Estimated by a model fitted to DFT

With ML-predicted r2SCAN+rVV10, we obtain for ZrGe2(010) [Cmcm] grown on TiS3(101) [P2_1/m] (remark: this method failed a lab check: work of separation) a W_sep of 2.01 J m⁻².
With ML-predicted r2SCAN+rVV10, we obtain for VH2(111) [Fm-3m] grown on Fe4N(110) [Pm-3m] a W_sep of 3.09 J m⁻².